# Learned estimates of DFT results for real and hypothetical materials

ML-r2SCAN+rVV10 run on Sr₆SbSe₄ (space group Cmcm) finished: shear modulus = 23.6 GPa
ML-DFT (r2SCAN) run on HfCd₃HgMoO₈ (space group P2/m) finished: shear modulus = 38.6 GPa
ML-DFT (r2SCAN) run on Na₂Mg₃Ti₂Sb₄As₂Ru₃ (space group P31m) finished: shear modulus = 34.4 GPa
ML-DFT (r2SCAN) run on BaPbFeNbO₆ (space group Pmn2₁) finished: shear modulus = 62 GPa
ML-r2SCAN+rVV10 run on Ag₄ZrTe₄ (space group R3) finished: shear modulus = 12.2 GPa
ML-DFT (r2SCAN) run on La₆TiSiAsPd₂ (space group C2) finished: shear modulus = 18.5 GPa
ML-r2SCAN+rVV10 run on RbNa₂TaP₈ (space group P4/nnc) finished: shear modulus = 10.3 GPa
ML-DFT (r2SCAN) run on Nb2VFe5Si2 (space group P4/mbm) finished: shear modulus = 116 GPa
ML-DFT (r2SCAN) run on Tc₄GaAl (space group Cmmm) finished: shear modulus = 128 GPa
ML-DFT (r2SCAN) run on NbAg₃Zn₂ (space group P4/mmm) finished: shear modulus = 38.4 GPa
ML-r2SCAN+rVV10 run on Sc6O5 (space group Immm) finished: shear modulus = 92 GPa
ML-DFT (r2SCAN) run on Mg₂ZnOs₂Cl₂ (space group P4₁) finished: shear modulus = 25.5 GPa